Estimated by a model fitted to DFT

According to ML-estimated r2SCAN, diffusion of C-site Ru via C vacancies in rock-salt titanium carbide has a migration barrier of 4.61 eV. At the estimated HSE06 level, diffusion of Si-site As via Si vacancies in silicon (Si) (1+ charge state) shows a migration barrier of 1.36 eV.